crystal & functional & remark & estimated Tauc-plot optical bandgap [eV] \\
\hline
amorphous Ge46Sb22S32 & ML-r2SCAN with HSE06's shift & a learned potential made the glass; this method failed a lab check & 0.4 \\
glassy (B₂O₃)₀.₃₁₂(SiO₂)₀.₅₅₁(Nb₂O₅)₀.₁₃₈ & ML-r2SCAN with HSE06's shift & a learned potential made the glass; this method failed a lab check & 4.9 \\
melt-quenched amorphous Lu₅₀In₁₆Ge₃₄ (at.%) & ML-r2SCAN with HSE06's shift & a learned potential made the glass; this method failed a lab check & 2.0 \\
amorphous B59P25Ca16 oxide & ML-r2SCAN with HSE06's shift & a learned potential made the glass; this method failed a lab check & 7.5 \\
glassy (SiO₂)₀.₅₆₈(ZnO)₀.₂₄₉(P₂O₅)₀.₁₁₂(La₂O₃)₀.₀₇₁ & ML-r2SCAN with HSE06's shift & a learned potential made the glass; this method failed a lab check & 6.2 \\
glassy (Ta₂O₅)₀.₅₃₆(La₂O₃)₀.₂₈₂(MgO)₀.₁₈₂ & ML-r2SCAN with HSE06's shift & a learned potential made the glass; this method failed a lab check & 5.0 \\
glassy Mg₃₇Sb₂₃Te₁₃Se₂₇ (at.%) & ML-r2SCAN with HSE06's shift & a learned potential made the glass; this method failed a lab check & 1.5 \\
glassy (GeO₂)₀.₈₀₄(HfO₂)₀.₁₆₅(Ta₂O₅)₀.₀₃₁ & ML-r2SCAN with HSE06's shift & a learned potential made the glass; this method failed a lab check & 5.0 \\
glassy As₁₄Se₈S₇₈ (at.%) & ML-r2SCAN with HSE06's shift & a learned potential made the glass; this method failed a lab check & 2.2 \\
amorphous As73Al27 oxide & ML-r2SCAN with HSE06's shift & a learned potential made the glass; this method failed a lab check & 4.6 \\
amorphous In23Se49S28 & ML-r2SCAN with HSE06's shift & a learned potential made the glass; this method failed a lab check & 1.4 \\
glassy Sr₀.₅₁Lu₀.₃₈Al₀.₁₁O₀.₃₄N₀.₆₀₄ & ML-r2SCAN with HSE06's shift & a learned potential made the glass; this method failed a lab check & 2.6 \\
glassy (SiO₂)₀.₇₃(GeO₂)₀.₁₉(BaO)₀.₀₈ & ML-r2SCAN with HSE06's shift & a learned potential made the glass; this method failed a lab check & 5.9 \\
glassy In₀.₆₄Si₀.₃₆O₀.₆₈₈N₀.₆₆₁ & ML-r2SCAN with HSE06's shift & a learned potential made the glass; this method failed a lab check & 2.4 \\
glassy (ZrO₂)₀.₇₁(Al₂O₃)₀.₁₉₄(La₂O₃)₀.₀₉₇ & ML-r2SCAN with HSE06's shift & a learned potential made the glass; this method failed a lab check & 5.3 \\
amorphous Si53Al31Y16 oxynitride with 32% N & ML-r2SCAN with HSE06's shift & a learned potential made the glass; this method failed a lab check & 5.0 \\